The following values are all machine-learning estimates of the named functional's results, rather than calculations or measurements. Some random noise has been added.

[estimated r2SCAN] The interface segregation energy (lowest-energy interface site minus semiconductor bulk site) for interstitial Zr at the plane of contact between NbCo2Ga and Si(001) (remark: an idealized interface) is -3.58 eV.
Estimated r2SCAN puts the interfacial dopant segregation energy for the Ni3Si/SiGe(001) heterointerface hosting the Ru_i defect (remark: an idealized interface) at -2.4 eV.
The table lists the estimated r2SCAN energy of segregation (dopant at the optimal interface site minus dopant in the semiconductor) for interstitial F at the plane of contact between amorphous AlO1.29N0.14 and Si(001) (remark: an idealized interface; a learned potential made the glass) as -1.5 eV.
According to estimated r2SCAN, the best-site segregation energy (interface minus semiconductor interior) for an extra C atom between lattice sites placed at the TiPt3 (relaxed from COD 1539263)-on-Si(111) interface (remark: an idealized interface) equals -3.52 eV.
Within the estimated r2SCAN approximation, the segregation energy (energy change on moving the dopant from inside the semiconductor to its most stable interface site) for Cu at an interstitial site at the Pd/SiGe(001) interface (remark: an idealized interface) takes the value -2.04 eV.
Estimated r2SCAN | interstitial Co sitting between the Zn film and the Si(110) surface (remark: an idealized interface) | bulk-to-interface transfer energy (dopant energy at the best interface site minus that in the semiconductor) | -1.6 eV
Result for one S atom in place of a host Si atom in the interfacial region of Ni3Ge/Si(110) (remark: an idealized interface), estimated r2SCAN level, bulk-to-interface segregation energy: -2.5 eV.
For substitutional Sn on the Ge site at the interface that Ge(110) forms with Mo3Si (remark: an idealized interface), the interfacial dopant segregation energy expected from estimated r2SCAN is -0.2 eV.
This section concerns Mg on a host lattice site at the interface of Si(111) with an overlayer of Re (hcp) (remark: an idealized interface), whose interfacial segregation energy in estimated r2SCAN is -3.58 eV.
Result for interstitial Mo at the buried interface of PtIn2-covered Ge(001) (remark: an idealized interface), estimated r2SCAN level, segregation energy: -2.77 eV.
Evaluating the segregation energy (dopant energy at the best interface site minus that inside the semiconductor) for B at a site normally held by Ge located at the Ge(001)/TaMoN (relaxed from COD 1525430) boundary (remark: an idealized interface) with estimated r2SCAN gives -0.2 eV.
Applied to Mo at an interstitial site at the plane of contact between La and Si(111) (remark: an idealized interface), estimated r2SCAN gives the segregation energy (best interface site versus semiconductor bulk, negative values favour pile-up) as about -2.5 eV.
Property: segregation energy (minimum dopant energy over interface sites minus its energy within the semiconductor); system: Ru at an interstitial site sitting between the Zr2Si film and the Ge(111) surface (remark: an idealized interface); estimated r2SCAN value: about -4.1 eV.
With the estimated r2SCAN functional, the segregation energy (minimum dopant energy over interface sites minus its energy within the semiconductor) for the Cu interstitial at an interface site in the Ru2Si/Ge(111) stack (remark: an idealized interface) works out to -1.5 eV.
The table lists the estimated r2SCAN interface segregation energy for the Na_i defect at the interface that Ge(111) forms with In (remark: an idealized interface) as -1.30 eV.
As for the Hf interstitial at an interface site in the Ta2Si/Si(001) stack (remark: an idealized interface), the interfacial segregation energy with estimated r2SCAN comes out at -2.4 eV.
The estimated r2SCAN interfacial segregation energy for the V3Ge/Si(110) interface with the F interstitial (remark: an idealized interface) is -1.2 eV.
Our estimated r2SCAN estimate of the interface segregation energy for a single Be atom replacing Ge at the La/Ge(001) interface (remark: an idealized interface) is -1.2 eV.
